Machine-learning estimates, not calculations

crystal; functional; remark; W_sep [J/m^2]
CdSe(111)A [F-43m]/GeTe(111) [Fm-3m] interface; ML-r2SCAN+rVV10; -; 0.63
Cmcm ZrSi2(010) on C2/c ZnSiO3(110); ML-r2SCAN+rVV10; this method failed a lab check: work of separation; 1.96
CaI2(0001) [P-3m1]/LiBr(100) [Fm-3m] interface; ML-r2SCAN+rVV10; -; 0.17
ScGe(001) [Cmcm]/RbDyS2(0001) [R-3m] interface; ML-r2SCAN+rVV10; this method failed a lab check: work of separation; 0.25
Pd7Se2(10-1) [P21/c]/Zr3Ge(100) [P42/n] interface; ML-r2SCAN+rVV10; -; 4.33
CeO2(110) (fluorite structure)–Sr(111) interface; ML-r2SCAN+rVV10; this method failed a lab check: a work of adhesion's change between two substrates; 2.18
Os(10-10) [P63/mmc]/Bi2Ru2O7(100) [Fd-3m] interface; ML-r2SCAN+rVV10; -; 2.4
TiSe(10-10) [P63/mmc]/W5Si3(100) [I4/mcm] interface; ML-r2SCAN+rVV10; -; 1.46
TiTc(100) [Pm-3m]/TaSb2(10-1) [C2/m] interface; ML-r2SCAN+rVV10; -; 2.71
NbRu(110) [P4/mmm]/ZrSi(010) [Cmcm] interface; ML-r2SCAN+rVV10; -; 4.65
Pm-3m Po(100) on P6/mmm LaZn5(10-10); ML-r2SCAN+rVV10; -; 1.72
Dy(10-10) [P63/mmc]/Ca2Ga2O5(010) [Ima2] interface; ML-r2SCAN+rVV10; this method failed a lab check: work of separation; 3.02